GeOSe (space group P-4)
functional: ML-r2SCAN
in-plane (ab) hole effective mass: 1.60 m_0

CrFeMn2O6 (space group P31m)
functional: ML-r²SCAN+U
in-plane (ab) hole effective mass: 4.3 m_0

ZnNiTe2 (space group I-42d)
functional: ML-r²SCAN+rVV10
in-plane (ab) hole effective mass: 0.74 m_0

MoAlO4 (space group I4_1md)
functional: ML-r²SCAN+U
in-plane (ab) hole effective mass: 4.7 m_0